crystal & method & remark & result \\
\hline
a-BaO-Al2O3 (molar ratio 79.5:20.5) & ML-r2SCAN+rVV10 & a learned potential made the glass & mass density ρ_m 4.93 g cm⁻³ \\
W3Cd on amorphous ZrO2 & ML-r²SCAN & a learned potential made the glass; this method failed a lab check & gate electrode EWF 3.98 eV \\